crystal, space group, case, functional, remark, result
glassy Si0.61Y0.39O1.04N0.51, -, -, an ML model of a learned potential, -, specific mass 3.79 g/cm³
Re(0001)/ML PtSe2 junction, -, -, ML-r²SCAN+rVV10 with HSE06 band edges, this method failed a lab check, electron barrier height 1.05 eV
SrP8, "P-1, no. 2", -, ML-hybrid DFT (HSE06), -, estimated energy gap 1.27 eV
BaLa2Ta2N6, "I4/mmm, no. 139", -, ML-DFT (r2SCAN), -, hole effective mass m_h* 0.84 m₀
K3Cu2HN4O14, P-1, -, ML-hybrid DFT (HSE06), -, estimated energy gap 3.73 eV
Ca2Tb2Ta4O15, "P4/mcc, no. 124", -, ML-DFT (r2SCAN), -, formation energy from the elements -3.40 eV/atom
CaMgPdGa, "F-43m, no. 216", -, ML-DFT (r2SCAN), -, formation energy from the elements -0.47 eV/atom
Ni2SnGe, Fm-3m, -, ML-DFT-PBEsol, -, intrinsic resistivity at 300 K 15.4 μΩ-cm
"CdS1−xTex (x = 0.4375)/Hg0.5Zn0.5Se0.3125Te0.6875 heterostructure, pseudomorphic on InAs0.75P0.25(001)", -, -, ML-HSE06 with spin–orbit coupling, this method failed a lab check, VBO (first layer relative to the second layer) -0.53 eV
"SrHfO3/AgSbO3 heterostructure, pseudomorphic on K0.5Ag0.5TaO3(001)", -, -, an ML model of a dielectric-dependent hybrid with spin–orbit coupling, this method failed a lab check, VBO (first layer relative to the second layer) -0.98 eV
IrO2(110)/ML α-In2Se3 (tetrahedral In down) junction, -, -, ML-r²SCAN+rVV10 with HSE06 band edges, this method failed a lab check, electron barrier height 0.74 eV
Mg3BiN, Pm-3m, "Mg migration by the interstitial mechanism, charge: 2, path: the easiest", ML-HSE06 on a learned potential's paths, -, diffusion barrier 0.38 eV
C14H6CaCuN2O8, "P2_1/c, no. 14", -, ML-r²SCAN+rVV10, -, modulus of rigidity (G) 12.4 GPa
YScAgRh, "F-43m, no. 216", -, ML-DFT (r2SCAN), -, unscreened plasma frequency 5.34 eV
MgZn2WO6, "C2/c, no. 15", "V_Mg migration, ion charge: 2, path: the easiest", ML-HSE06 on a learned potential's paths, -, diffusion barrier 1.86 eV
"glassy MgO–SiO2–La2O3 (76.4 mol% MgO, 18.8 mol% SiO2, 4.7 mol% La2O3)", -, -, ML-DFT (r2SCAN), a learned potential made the glass, formation energy per atom -2.97 eV/atom
Ra3Al2F12, "Pnnm, no. 58", fluorine monovacancy (VF), ML-hybrid DFT (HSE06), further charges may be stable, (0/+) defect level above the top of the valence band 7.23 eV
Cu2ZnSiS4(110) (Pmn2_1) with a HfTe2(0001) (P-3m1) overlayer, -, -, ML-r²SCAN+rVV10, this method failed a lab check, ideal work of separation (W_sep) 0.26 J m⁻²
amorphous Si18Ga13Se69, -, -, ML-hybrid DFT (HSE06), a learned potential made the glass, estimated electronic band gap ignoring tail states 2.43 eV
KHgAuSnTe4, "P2_1/c, no. 14", -, ML-DFT (r2SCAN), -, average electron effective mass 0.38 m₀
CsNH2SO3, "Pnma, no. 62", "cesium monovacancy (VCs), at the defect's most favorable μ limit", ML-r²SCAN with HSE06 band edges, further charges may be stable, formation energy for E_F in the middle of the band gap 0.28 eV
ScNi8Si2, "C2/m, no. 12", -, ML-DFT (r2SCAN), -, unscreened plasma frequency 3.32 eV
InSe(0001) (P-6m2) with a GaN(110) (F-43m) overlayer, -, -, ML-r²SCAN+rVV10, this method failed a lab check, ideal work of separation (W_sep) 0.38 J m⁻²
SrCa3Si2Ge2, P21, -, ML-hybrid DFT (HSE06), -, estimated energy gap 0.00 eV
Ba4P6O19, "P-1, no. 2", chlorine on the oxygen site (ClO), ML-DD-RSH-CAM, further charges may be stable, (0/+) defect level above the top of the valence band 6.15 eV
TeGe3, P-4m2, (110) surface, ML-r²SCAN+rVV10, -, work function 4.55 eV
Ra2Ru3O8, "C2/m, no. 12", "(001)-oriented surface, from the bulk band edges", ML-hybrid DFT (HSE06), -, VBM depth below vacuum 3.23 eV
P4/nmm SnO(001) on P63/mmc Nb2AlC(0001), -, -, ML-r²SCAN+rVV10, this method failed a lab check, ideal work of separation (W_sep) 2.05 J m⁻²
"melt-quenched amorphous Ca48Zr16C36 (at.%, density 2.965 g/cm³)", -, -, ML-r²SCAN+rVV10, a learned potential made the glass, Young modulus 79 GPa
monolayer GeS on Pt(111), -, -, ML-r²SCAN+rVV10 with HSE06 band edges, this method failed a lab check, electron barrier height 1.17 eV
"In0.1875Al0.8125P0.4375Sb0.5625/Al0.8125Ga0.1875As0.375Sb0.625 heterostructure, pseudomorphic on InP(001)", -, -, ML-HSE06 with spin–orbit coupling, this method failed a lab check, VBO (first layer relative to the second layer) -0.18 eV
ZnAl2Te4(100) (I-4) covered by Pd4S(100) (P-42_1c), -, -, ML-r²SCAN+rVV10 with HSE06 band edges, this method failed a lab check, electron barrier height 1.46 eV